# Machine-learning estimates for real and hypothetical materials (not calculations)

ML-BEEF-vdW, on RPBE's structures gives Al4Y (110) (Imma) an energy of adsorption Ead of hydrogen at the BEEF-vdW level of -0.3 eV.

ML-r2SCAN+rVV10 gives cubic CaTe(100) grown on orthorhombic TlF3(010) (remark: this method failed a lab check) a work of interfacial separation of 1.6 J m-2.

ML-r2SCAN predicts that LuAsSe (001) (Pnma) has a vacuum work function of 5.2 eV.

ML-r2SCAN with HSE06 band edges gives a chlorine dopant on an oxygen site in Lu2O4 (C2/m) (remark: further charges may be stable) a (0/+1) donor level above the valence band of 2.3 eV.

ML-r2SCAN+rVV10 predicts that TlGa3Br8 (C2/m) has an effective mass (holes) of 2.8 mₑ.

ML-r2SCAN gives InSiPS (Pmn2_1) an effective mass (holes) of 0.5 mₑ.

ML-r2SCAN predicts that a CoSi2 contact on ZnSe(001) has an interfacial energy γ of 1.7 J m-2.

ML-HSE06 predicts that a hydrogen interstitial defect in AlGaAg2O4 (P-3m1) (remark: further charges may be stable) has a (0/+1) donor level above the valence band of 2.3 eV.

ML-r2SCAN+rVV10 gives the (001) surface of CaZnSe4 (P21) an ionisation energy of 5.4 eV.

ML-r2SCAN+rVV10 with HSE06 band edges gives Pnnm CaBr2(100) on I-42d CuAlS2(110) a VBO (CaBr2 − CuAlS2) of -1.8 eV.

ML-HSE06+SOC gives the Al0.875Ga0.125As0.5625P0.4375–GaAs0.5625P0.4375 heterointerface on InAs(001) (remark: this method failed a lab check) a CBO (GaAs0.5625P0.4375 − Al0.875Ga0.125As0.5625P0.4375) of -0.2 eV.

ML-r2SCAN gives BiCr deposited on a-Al2O3 (remark: a learned potential made the glass; this method failed a lab check) an effective work function of 4.4 eV.

ML-r2SCAN predicts that BaRh3In2 (P6/mmm) has an ωp of 4.4 eV.

ML-r2SCAN+rVV10 predicts that α-SnWO4(010) grown on monoclinic SrBi2O4(100), lattice match 2 (remark: this method failed a lab check) has a work of interfacial separation of 0.3 J m-2.

ML-r2SCAN gives a neutral fluorine vacancy in AgBaSF (P4/nmm) (fluorine chemical potential at its upper limit) a defect formation energy of 6.5 eV.

ML-r2SCAN gives Sc8Ga2SiPd6Rh (R3m) an E_form of -0.9 eV per atom.

ML-r2SCAN+rVV10 predicts that BiNi2N4F7 (Cmc2_1) has a me* of 12 mₑ.

ML-r2SCAN predicts that the Hf_Cr–Cr_Hf double antisite in Cr2Al9Hf2Ge3 (P4/mmm) (charge: 0) has an antisite pair formation energy (nearby sites) of 1.1 eV.

ML-r2SCAN predicts that Ga3NiY3Ge2 (P-62m) has a bulk modulus of 88 GPa.

ML-r2SCAN+D4 predicts that CdBi2Se2S2 (01-12) (R-3m) has an ionisation energy of 5.4 eV.

an ML model of a learned potential predicts that amorphous Ge47Si17Te25S11 has a ρ_mass of 4.4 g/cm³.

ML-r2SCAN+rVV10 predicts that Si2H3KN8O2 (C222_1) has a me* of 1.6 mₑ.

ML-HSE06+SOC gives the Zn0.3125Cd0.6875Se–In0.3125Al0.375Ga0.3125As0.5Sb0.5 heterointerface on In0.875Al0.125P(001) (remark: this method failed a lab check) a CBO (In0.3125Al0.375Ga0.3125As0.5Sb0.5 − Zn0.3125Cd0.6875Se) of 0.7 eV.

ML-r2SCAN predicts that B and Sn on each other's sites in SnB3 (Imma) (charge: 0) has an antisite pair formation energy (nearby sites) of 3.7 eV.